Neural-network predictions for materials that may not exist (not calculations)

When InGaAs2(001) covered by Ag3Sn is calculated with ML-r2SCAN, the interface energy E_int is 0.6 J m-2.